Estimated by a model fitted to DFT

Mo3B2(100) (P4/mbm) on a W(110) (Im-3m) substrate was studied in ML-r²SCAN+rVV10, where its work of separation equals 5.55 J/m2.
Within ML-r²SCAN+rVV10, PbS(100) (Fm-3m) on a NaRhO2(10-14) (R-3m) substrate is found to have a work of separation of 1.01 J/m2.
Ru5Si3(100) (Pbam) on a PrH2(111) (Fm-3m) substrate was studied in ML-r²SCAN+rVV10, where its work of separation equals 3.04 J/m2.
Within ML-r²SCAN+rVV10, YNi2(100) (Fd-3m) on a Pt2B(0001) (P6_3/mmc) substrate is found to have a work of separation of 3.96 J/m2.